Machine-learning estimates, not calculations

compound & symmetry & case & functional & result \\
\hline
4H-silicon carbide & #186 & B–Zr defect pair (B_Si–Zr_Si) & ML-DFT-HSE06 & complex binding energy (Fermi energy at mid-gap, positive if bound) 0.23 eV \\
rutile tin dioxide & #136 & Ti–N defect pair (Ti_Sn–N_i) & ML-estimated DFT-HSE06 & complex binding energy (Ti_Sn× + N_i•• ⇌ (Ti_Sn-N_i)••, positive if bound) 0.66 eV \\
gallium phosphide & - & Mn–O defect pair (Mn_Ga–O_i) & surrogate DFT-HSE06 & complex binding energy (Fermi energy at mid-gap, positive if bound) 0.22 eV \\
β-gallium oxide & - & As–O defect pair (As_O–O_i) & ML-estimated DFT-HSE06 & complex binding energy (As_O′ + O_i′′ ⇌ (As_O-O_i)′′′, positive if bound) -0.16 eV \\
ZrSiO4 & I41/amd & As on Si's site next to Ta on Zr's site & ML-predicted DFT-HSE06 & complex binding energy (As_Si′ + Ta_Zr• ⇌ (As_Si-Ta_Zr)×, positive if bound) 0.85 eV \\
IGZO & #10 & Be–Cr defect pair (Be_Ga–Cr_i), ordered alloy & estimated DFT-HSE06 & complex binding energy (Be_Ga′ + Cr_i••• ⇌ (Be_Ga-Cr_i)••, positive if bound) 2.22 eV \\
silicon & - & Fe–K defect pair (Fe_i–K_i) & ML-predicted DFT-HSE06 & complex binding energy (Fermi energy at the conduction band edge, positive if bound) 0.19 eV \\
germanium & - & Si–K defect pair (Si_Ge–K_i) & ML-estimated DFT-HSE06 & complex binding energy (Si_Ge× + K_i• ⇌ (Si_Ge-K_i)•, positive if bound) 0.03 eV \\
ordered Hf0.5Zr0.5O2 & #7 & Ge–Ta defect pair (Ge_Hf–Ta_Hf), ordered alloy & ML-predicted DFT-HSE06 & complex binding energy (Ge_Hf′′ + Ta_Hf• ⇌ (Ge_Hf-Ta_Hf)′, positive if bound) 0.46 eV \\
zincblende Si0.5Ge0.5 & - & W–K defect pair (W_Si–K_i), ordered alloy & ML-estimated DFT-HSE06 & complex binding energy (Fermi energy at the valence band edge, positive if bound) -0.39 eV \\
anatase TiO2 & I41/amd & As on O's site next to interstitial Li & estimated DFT-HSE06 & complex binding energy (As_O• + Li_i• ⇌ (As_O-Li_i)••, positive if bound) 0.16 eV \\
aluminum nitride & - & Br–Nb defect pair (Br_N–Nb_Al) & estimated DFT-HSE06 & complex binding energy (Br_N× + Nb_Al′ ⇌ (Br_N-Nb_Al)′, positive if bound) 1.61 eV \\
β-Si3N4 & P63/m & C on N's site next to interstitial C & ML-estimated DFT-HSE06 & complex binding energy (Fermi energy at the valence band edge, positive if bound) 1.13 eV \\
bixbyite indium oxide & - & Si–Na defect pair (Si_O–Na_i) & ML-predicted DFT-HSE06 & complex binding energy (neutral defects, positive if bound) 0.81 eV \\
sphalerite (zinc sulfide) & - & O–O defect pair (O_S–O_i) & estimated DFT-HSE06 & complex binding energy (neutral defects, positive if bound) 0.76 eV \\
monoclinic HfO2 & P21/c & vacancy of Hf next to interstitial Fe & ML-predicted DFT-HSE06 & complex binding energy (neutral defects, positive if bound) 6.93 eV \\
fluorite calcium fluoride & - & C–Cr defect pair (C_F–Cr_i) & estimated DFT-HSE06 & complex binding energy (C_F• + Cr_i• ⇌ (C_F-Cr_i)••, positive if bound) 1.87 eV \\
α-alumina & #167 & Cu–Cr defect pair (Cu_Al–Cr_i) & ML-DFT-HSE06 & complex binding energy (Cu_Al′′ + Cr_i• ⇌ (Cu_Al-Cr_i)′, positive if bound) 1.7 eV \\
h-BN & P63/mmc & F on N's site next to Y on B's site & estimated DFT-HSE06 & complex binding energy (Fermi energy at mid-gap, positive if bound) 2.81 eV \\
magnesium oxide & - & Ca–N defect pair (Ca_Mg–N_O) & ML-DFT-HSE06 & complex binding energy (Fermi energy at the conduction band edge, positive if bound) -0.04 eV \\
indium phosphide & - & Te–H defect pair (Te_P–H_i) & ML-estimated DFT-HSE06 & complex binding energy (neutral defects, positive if bound) 0.7 eV \\
α-quartz silica & - & As–Cd defect pair (As_Si–Cd_Si) & ML-predicted DFT-HSE06 & complex binding energy (As_Si• + Cd_Si′ ⇌ (As_Si-Cd_Si)×, positive if bound) 1.56 eV \\
2H-WS2 & P63/mmc & Cl on S's site next to Sn on W's site & estimated DFT-HSE06 & complex binding energy (Cl_S• + Sn_W′′ ⇌ (Cl_S-Sn_W)′, positive if bound) 1.45 eV \\
CuAu-I ordered In0.5Ga0.5As & - & La–Li defect pair (La_In–Li_i), ordered alloy & ML-DFT-HSE06 & complex binding energy (La_In× + Li_i• ⇌ (La_In-Li_i)•, positive if bound) 0.09 eV \\